Surrogate-model predictions

## sinoite (disilicon dinitride oxide), substitutional gallium impurity at the silicon site neighboring a substitutional yttrium impurity at the silicon site (Ga(Si)–Y(Si))
estimated HSE results
binding energy (> 0 is attractive) for neutral defects: 0.67 eV

## HZO (Pc), substitutional carbon impurity at the hafnium site neighboring a substitutional iron impurity at the hafnium site (C(Hf)–Fe(Hf)), ordered alloy phase
ML-predicted HSE results
remark: shallow levels aren't counted
(6-/4-) transition level above the valence band: 5.24 eV

## beta-Ga2O3 (C2/m), As on O's site next to F on O's site
ML-estimated HSE results
remark: shallow levels aren't counted
(+/2+) double donor level above the valence band: 2.04 eV

## zinc-blende InP (F-43m), B on In's site next to Li on In's site
ML-HSE results
binding energy (> 0 is attractive) for Fermi level in the middle of the gap: 0.02 eV

## 2H-WS2 (P63/mmc), Be on W's site next to P on S's site
ML-estimated HSE results
remark: shallow levels aren't counted
(3-/2-) triple acceptor level above the valence band: 1.34 eV

## monoclinic hafnium dioxide (P2_1/c), substitutional arsenic impurity at the hafnium site neighboring a copper interstitial defect (As(Hf)–Cu(i))
ML-predicted HSE results
remark: shallow levels aren't counted
(2+/3+) triple donor level above the valence band: 2.12 eV

## monoclinic zirconium oxide (P2_1/c), substitutional beryllium impurity at the zirconium site neighboring a substitutional lanthanum impurity at the zirconium site (Be(Zr)–La(Zr))
ML-HSE results
remark: shallow levels aren't counted
(-/0) acceptor level above the valence band: 1.01 eV

## sapphire (aluminium oxide), substitutional chlorine impurity at the oxygen site neighboring a substitutional strontium impurity at the aluminum site (Cl(O)–Sr(Al))
ML-HSE results
binding energy (> 0 is attractive) for neutral defects: 8.05 eV

## titania (P4_2/mnm), V(Ti)-mediated P(Ti) diffusion, rutile, q = -3
surrogate r²SCAN results
migration barrier: 1.94 eV

## tetragonal stannous oxide, substitutional boron impurity at the tin site neighboring a potassium interstitial defect (B(Sn)–K(i))
estimated HSE results
binding energy (> 0 is attractive) for B(Sn)^- + K(i)^+ → (B(Sn)-K(i))^0: 0.63 eV

## hafnon (hafnium orthosilicate), substitutional iron impurity at the hafnium site neighboring a substitutional tungsten impurity at the silicon site (Fe(Hf)–W(Si))
estimated HSE results
binding energy (> 0 is attractive) for Fermi level at the valence band maximum: -0.94 eV

## MgO (Fm-3m), F on O's site next to In on Mg's site
ML-HSE results
remark: shallow levels aren't counted
(+/2+) double donor level above the valence band: 5.2 eV